ML estimates for materials that may not exist

Zn0.8125Mg0.1875Se0.4375Te0.5625/In0.625Ga0.375As on MgS0.8125Te0.1875(001) by ML-HSE06 + spin-orbit coupling (remark: this method failed a lab check) -> CBO (In0.625Ga0.375As relative to Zn0.8125Mg0.1875Se0.4375Te0.5625) -1.0 eV
gadolinium nickel carbide GdNiC [P42/mmc, #131], (102) face by ML-r2SCAN meta-GGA -> surface energy σ 1.6 J m⁻²
CsScO2 [P21/m], at 300 K by ML-r2SCAN meta-GGA -> isotopically pure κph 4 W/m-K
Mg [Im-3m], dilute Ge solute by ML-r2SCAN meta-GGA -> heat of solution ΔH_sol from the pure element -0.2 eV
VZnCrGe5S2 [P4mm, #99] by ML-r2SCAN meta-GGA -> shear modulus of elasticity 64 GPa
OS [P3221, #154] by ML-r2SCAN+D4 -> shear modulus of elasticity 8 GPa
strontium yttrium platinum fluoride Sr2Y3Pt45F10 [P63mc, #186] by ML-r2SCAN meta-GGA -> ħω_p 2.5 eV
monolayer GaSe on Pd(110) by ML-r2SCAN+rVV10 with HSE06 band edges (remark: this method failed a lab check) -> ΦBn 1.2 eV
MoLa2Ni9 intermetallic [P4/mmm, #123] by ML-r2SCAN meta-GGA -> ħω_p 2.5 eV
Cu29Be3Ge4 [Cm], (001) surface by ML-RPBE -> RPBE adsorption energy of CH3 0.8 eV
tetragonal Ca2ZnN2(001)/cubic GaAs(110) heterostructure by ML-r2SCAN+rVV10 with HSE06 band edges -> VBO (Ca2ZnN2 relative to GaAs) 0.6 eV
cadmium silicon arsenide [I-42d, #122], Sc replacing Si, optimal growth conditions for forming the defect by ML-r2SCAN with HSE06 band edges (remark: further charges may be stable) -> formation energy with the Fermi level at midgap 1.3 eV
amorphous Ge54Co39Hf7 oxide by ML-r2SCAN meta-GGA (remark: a learned potential made the glass) -> static relative permittivity 9
NbBr2Cl2 [Immm], (112) surface by ML-r2SCAN+rVV10 -> surface energy σ 0.2 J m⁻²
ordered Mg0.125Zn0.875O [Cm, #8], vanadium replacing Mg by ML-HSE06 hybrid DFT (remark: further charges may be stable) -> (+1/0) charge transition level above the VBM 2.7 eV
zirconium tungsten boride Zr2WB2 [P4/mbm, #127] by ML-r2SCAN meta-GGA -> direction-averaged coefficient of linear thermal expansion (CLTE) at room temperature 6 ×10⁻⁶ K⁻¹
Ca(001) on Sr-ended SrSnO3(010) (orthorhombic perovskite structure) by ML-r2SCAN+rVV10 (remark: this method failed a lab check) -> work of separation 1.4 J m⁻²
amorphous Al0.69Y0.21Si0.06P0.04O1.57 by ML-r2SCAN+rVV10 (remark: a learned potential made the glass) -> formation energy per atom (E_form) -3.3 eV per atom
VO2F·H2O [Pc], (010) surface, from the bulk band edges by ML-HSE06 hybrid DFT -> VBM depth below vacuum 8.8 eV
orthorhombic SrSnO3(001)/cubic GaP(110) heterostructure by ML-r2SCAN+rVV10 with HSE06 band edges -> VBO (SrSnO3 relative to GaP) -3.0 eV
GdMgScGaIrCl12 [P1, #1] by ML-r2SCAN and r2SCAN+rVV10 -> electronic dielectric constant 3.3
O-terminated diamond(110)–Lu interface by ML-r2SCAN with HSE06 band edges (remark: this method failed a lab check) -> ΦBn 3.6 eV
O in Ru at 850 K by ML-r2SCAN meta-GGA -> intergranular segregation free energy -1.4 eV
cubic CoAl(110) on a trigonal HfSe2(0001) substrate by ML-r2SCAN+rVV10 with HSE06 band edges (remark: this method failed a lab check) -> ΦBn 0.2 eV